Machine-learning estimates, not calculations

Calculations on YZn(100)/Zr(0001) with ML-predicted r²SCAN+rVV10 yield a work of separation of 3.08 J/m².

With ML-predicted r²SCAN+rVV10, we obtain for the Pt(001)/Ta-terminated tungsten carbide-type TaN(10−12) interface (remark: this method has passed no lab check, and failed one on pairs that react) a work of separation of 5.9 J/m².

Calculations on Fm-3m HoS(100) on Pm-3m HfIr3(100) with ML-predicted r²SCAN+rVV10 yield a work of separation of 3.22 J/m².

With ML-predicted r²SCAN+rVV10, we obtain for Mo3Ga(100)/BaSnF6(01-12) (remark: this method failed a lab check: work of separation) a work of separation of 0.92 J/m².

With ML-predicted r²SCAN+rVV10, we obtain for Nb(110)/Sr(10-10) a work of separation of 1.74 J/m².

Calculations on Ti2N(110)/monoclinic MoO2(10-1) with ML-predicted r²SCAN+rVV10 yield a work of separation of 3.58 J/m².

With ML-predicted r²SCAN+rVV10, we obtain for Pnma SnSe(100) on P63/mmc SrIn2P2(10-10) a work of separation of 0.45 J/m².

Calculations on Pbcm CaNb2O4(010) on R-3c InF3(01-12) with ML-predicted r²SCAN+rVV10 yield a work of separation of 1.69 J/m².

With ML-predicted r²SCAN+rVV10, we obtain for NaHF2(01-12)/Ge3N4(10-10) a work of separation of 1.1 J/m².

With ML-predicted r²SCAN+rVV10, we obtain for MgPd(110)/Cs2P3(001) (remark: this method failed a lab check: work of separation) a work of separation of 0.33 J/m².

With ML-predicted r²SCAN+rVV10, we obtain for Ta(100)/AuSn(10-11) a work of separation of 3.5 J/m².

Calculations on Co2Al9(001)/LiRhO2(10-14) with ML-predicted r²SCAN+rVV10 (remark: this method failed a lab check: work of separation) yield a work of separation of 3.81 J/m².

Calculations on Fm-3m TiN(100) on P63/mmc Sc2O2S(0001) with ML-predicted r²SCAN+rVV10 (remark: this method failed a lab check: work of separation) yield a work of separation of 1.4 J/m².

Calculations on fcc Co(100)/BaPd(010) with ML-predicted r²SCAN+rVV10 yield a work of separation of 1.59 J/m².

With ML-predicted r²SCAN+rVV10, we obtain for Zr(10-11)/SrMg2As2(0001) (remark: this method failed a lab check: work of separation) a work of separation of 1.62 J/m².

With ML-predicted r²SCAN+rVV10, we obtain for Pm-3m YAg(110) on P63/mmc Zn(0001) a work of separation of 2.1 J/m².

Calculations on P213 PtAl(110) on Fm-3m Na2Te(110) with ML-predicted r²SCAN+rVV10 (remark: this method failed a lab check: work of separation) yield a work of separation of 1.13 J/m².

With ML-predicted r²SCAN+rVV10, we obtain for Fm-3m Cu(100) on Fm-3m BaSe(100) (remark: this method failed a lab check: work of separation) a work of separation of 0.91 J/m².

With ML-predicted r²SCAN+rVV10, we obtain for the CuPd(110)/BeO(10−10) interface (remark: this method failed a lab check: a work of adhesion's change between two substrates) a work of separation of 0.91 J/m².

Calculations on RbErO2(0001)/Sc2O2S(0001) with ML-predicted r²SCAN+rVV10 yield a work of separation of 0.31 J/m².

With ML-predicted r²SCAN+rVV10, we obtain for BaSiO3(001)/Ag2O3(010) a work of separation of 1.26 J/m².

Calculations on CaO(100)/Ag2SiS3(001) with ML-predicted r²SCAN+rVV10 yield a work of separation of 0.68 J/m².

With ML-predicted r²SCAN+rVV10, we obtain for Fm-3m LaMg3(100) on I4/mmm In(110) a work of separation of 1.76 J/m².

With ML-predicted r²SCAN+rVV10, we obtain for LaMg2(111)/Tb(0001) a work of separation of 2.03 J/m².

With ML-predicted r²SCAN+rVV10, we obtain for the La(111)/VC(001) interface (remark: this method has passed no lab check, and failed one on pairs that react) a work of separation of 2.49 J/m².

With ML-predicted r²SCAN+rVV10, we obtain for NbAs(001)/ZrGe2(001) a work of separation of 3.57 J/m².

With ML-predicted r²SCAN+rVV10, we obtain for Mg(0001)/ScNbO4(010) (remark: this method failed a lab check: work of separation) a work of separation of 0.74 J/m².

With ML-predicted r²SCAN+rVV10, we obtain for the Pb(111)/NiSi(011) interface (remark: this method has passed no lab check, and failed one on pairs that react) a work of separation of 1.47 J/m².

Calculations on Ru(10-10)/hexagonal NbN(10-10) with ML-predicted r²SCAN+rVV10 yield a work of separation of 3.38 J/m².

Calculations on CoPt(001)/Fe(110) with ML-predicted r²SCAN+rVV10 yield a work of separation of 5.17 J/m².

With ML-predicted r²SCAN+rVV10, we obtain for Pm-3m TmIn3(110) on Pm-3m TlCl(110) (remark: this method failed a lab check: work of separation) a work of separation of 0.95 J/m².

With ML-predicted r²SCAN+rVV10, we obtain for the Ni(111)/TiB(210) interface (remark: this method has passed no lab check, and failed one on pairs that react) a work of separation of 4.77 J/m².